ML-r2SCAN shifted to the HSE06 gap predicts that BaRuF6 [P-1] has a photon energy at which the direct absorption coefficient reaches 10 μm⁻¹ of 5.30 eV.
ML-r2SCAN shifted to the HSE06 gap+SOC predicts that Bi2(SO4)3 [P21/c] has a photon energy at which the direct absorption coefficient reaches 10 μm⁻¹ of 4.80 eV.
ML-r2SCAN+rVV10 shifted to the HSE06 gap predicts that C3H5N9 [P-1] has a photon energy at which the direct absorption coefficient reaches 10 μm⁻¹ of 5.12 eV.
ML-r2SCAN+U shifted to the HSE06 gap gives ZnMoF6 [C2/m] a photon energy at which the direct absorption coefficient reaches 10 μm⁻¹ of 5.80 eV.
ML-r2SCAN+rVV10 shifted to the HSE06 gap gives RbRaTlPb5Cl14 [P4/nmm] a photon energy at which the direct absorption coefficient reaches 10 μm⁻¹ of 4.77 eV.
ML-r2SCAN shifted to the HSE06 gap gives Hg2S2O7 [P2/c] a photon energy at which the direct absorption coefficient reaches 10 μm⁻¹ of 5.22 eV.
ML-r2SCAN shifted to the HSE06 gap predicts that AuTi2O(VO4)3 [P321] has a photon energy at which the direct absorption coefficient reaches 10 μm⁻¹ of 3.28 eV.
ML-r2SCAN shifted to the HSE06 gap predicts that BaBe4SnO7 [P63mc] has a photon energy at which the direct absorption coefficient reaches 10 μm⁻¹ of 6.88 eV.
ML-r2SCAN shifted to the HSE06 gap+SOC predicts that Lu2Tl4Si2GeS9 [C2] has a photon energy at which the direct absorption coefficient reaches 10 μm⁻¹ of 2.68 eV.
ML-r2SCAN+rVV10 shifted to the HSE06 gap predicts that C14H20N2O3 [C2] has a photon energy at which the direct absorption coefficient reaches 10 μm⁻¹ of 5.27 eV.
ML-r2SCAN shifted to the HSE06 gap gives CsInMo2O8 [P-3m1] a photon energy at which the direct absorption coefficient reaches 10 μm⁻¹ of 5.87 eV.
ML-r2SCAN shifted to the HSE06 gap gives K2Hg(SeO4)2 [R-3m] a photon energy at which the direct absorption coefficient reaches 10 μm⁻¹ of 4.89 eV.
ML-r2SCAN shifted to the HSE06 gap predicts that Hf3GeO8 [I-42m] has a photon energy at which the direct absorption coefficient reaches 10 μm⁻¹ of 6.84 eV.
ML-r2SCAN+rVV10 shifted to the HSE06 gap predicts that C10H8AgClN2 [P212121] has a photon energy at which the direct absorption coefficient reaches 10 μm⁻¹ of 3.97 eV.
ML-r2SCAN shifted to the HSE06 gap predicts that ordered Ba0.25Ca0.75CN3O4 [I4/mcm] has a photon energy at which the direct absorption coefficient reaches 10 μm⁻¹ of 4.10 eV.
ML-r2SCAN+rVV10 shifted to the HSE06 gap gives C6H14FNO5 [P21] a photon energy at which the direct absorption coefficient reaches 10 μm⁻¹ of 8.24 eV.
ML-r2SCAN+rVV10 shifted to the HSE06 gap predicts that Rb2PbCl2F4 [C2/m] has a photon energy at which the direct absorption coefficient reaches 10 μm⁻¹ of 4.71 eV.
ML-r2SCAN+rVV10 shifted to the HSE06 gap predicts that Zn3InSbTe9As4 [P21/c] has a photon energy at which the direct absorption coefficient reaches 10 μm⁻¹ of 1.66 eV.
ML-r2SCAN shifted to the HSE06 gap predicts that NaPaN2 [R-3m] has a photon energy at which the direct absorption coefficient reaches 10 μm⁻¹ of 3.90 eV.
ML-r2SCAN+rVV10 shifted to the HSE06 gap predicts that C3H3NOS2 [P21/c] has a photon energy at which the direct absorption coefficient reaches 10 μm⁻¹ of 3.73 eV.
ML-r2SCAN shifted to the HSE06 gap gives NiMgW2O8 [I-4m2] a photon energy at which the direct absorption coefficient reaches 10 μm⁻¹ of 5.29 eV.
ML-r2SCAN+rVV10 shifted to the HSE06 gap predicts that C16H22STi [P-1] has a photon energy at which the direct absorption coefficient reaches 10 μm⁻¹ of 3.54 eV.
ML-r2SCAN+rVV10 shifted to the HSE06 gap gives CrGaGeAs2Se4 [P31] a photon energy at which the direct absorption coefficient reaches 10 μm⁻¹ of 2.11 eV.
ML-r2SCAN shifted to the HSE06 gap gives CsTa2(As3O10)(AsO4)2 [P-1] a photon energy at which the direct absorption coefficient reaches 10 μm⁻¹ of 5.73 eV.